Machine-learning estimates, not calculations

With ML-predicted r2SCAN+rVV10, we obtain for iron platinum (001) deposited on SrNb4O6(001) a work of separation of 1.7 J/m².

With ML-predicted r2SCAN+rVV10, we obtain for iron platinum (001) deposited on Mo3Te4(10-11) a work of separation of 1.8 J/m².

Calculations on lanthanum chromite (001) deposited on strontium metatantalate (100) with ML-predicted r2SCAN+rVV10 yield a work of separation of 2.7 J/m².

Calculations on Ti5Si4(101) deposited on vanadium(100) with ML-predicted r2SCAN+rVV10 yield a work of separation of 4.7 J/m².

With ML-predicted r2SCAN+rVV10, we obtain for dinickel silicide (101) deposited on niobium monoboride (010) a work of separation of 4.7 J/m².

Calculations on I-42d AgAlSe2(110) on P21/c La2Si2O7(001) with ML-predicted r2SCAN+rVV10 yield a work of separation of 1 J/m².

With ML-predicted r2SCAN+rVV10, we obtain for MgPd(111) deposited on TmTl(111) a work of separation of 2.6 J/m².

Calculations on La(001) on N-ended Ta2N(−12−11) (ε-Fe2N structure) with ML-predicted r2SCAN+rVV10 (remark: this method has passed no lab check, and failed one on pairs that react) yield a work of separation of 2.6 J/m².

With ML-predicted r2SCAN+rVV10, we obtain for triiron aluminide (100) deposited on TlErS2(0001) (remark: this method failed a lab check: work of separation) a work of separation of 0.8 J/m².

Calculations on pentamolybdenum trisilicide (110) deposited on CoGa(110) with ML-predicted r2SCAN+rVV10 yield a work of separation of 3.6 J/m².

Calculations on radium(100) deposited on titanium(10-10) with ML-predicted r2SCAN+rVV10 yield a work of separation of 1.4 J/m².

Calculations on ditantalum nitride (0001) deposited on Pd13Te3(111) with ML-predicted r2SCAN+rVV10 yield a work of separation of 4.6 J/m².

With ML-predicted r2SCAN+rVV10, we obtain for sodium(100) deposited on manganese sulfide (100) (remark: this method failed a lab check: work of separation) a work of separation of 0.6 J/m².

Calculations on P63/mmc Lu(10-11) on Cmcm CaSO4(001) with ML-predicted r2SCAN+rVV10 (remark: this method failed a lab check: work of separation) yield a work of separation of 0.9 J/m².

Calculations on Pnma NdScO3(100) on Pnma YScO3(001) with ML-predicted r2SCAN+rVV10 yield a work of separation of 3 J/m².

Calculations on silicon(111) deposited on RbTmO2(10-14) with ML-predicted r2SCAN+rVV10 yield a work of separation of 1.4 J/m².